crystal	symmetry	functional	predicted band gap [eV]
Hf3 O12 Pb4 Tl16	P-43n, cubic	ML-HSE06	0.63
NbMoMn3P5	Pnnm	ML-HSE06	0.00
Al3 S8 Zn2 Zr1	R-3m, rhombohedral	ML-HSE06	0.29
As15 In16 Si1	I422, tetragonal	ML-HSEsol	0.00
Ba10AuB5N12	P4/mmm	ML-HSE06 with spin-orbit coupling	1.82
Ca1 Cu2 Ni2 Te6 Zn1	Ama2, orthorhombic	ML-HSE06	0.00
Lu1 O4 P1	I4₁/amd, tetragonal	ML-GW (G0W0 from r2SCAN)	9.45
BiVSb14Te24	Cm	ML-HSE06	0.34
BaSrGaNbO6	F-43m	ML-DD-RSH-CAM with spin-orbit coupling	6.02
AuAlSe2	I-42d	ML-HSE06	1.14
PuV5N10	C2/m	ML-HSE06	0.05
Br5 I1 Lu2	R3m, rhombohedral	ML-HSE06	4.56
Rb4 S18 Tl2 U6 Zr3	P1, triclinic	ML-HSE06	0.70
As4 Au2 Co3 Ga7	Fm-3m, cubic	ML-HSE06	0.00
Bi1 H1 Mg1 Sr1	Cmcm, orthorhombic	ML-HSE06	1.27
Ca4 Mn1 Te5	Pmma, orthorhombic	ML-HSE06	2.10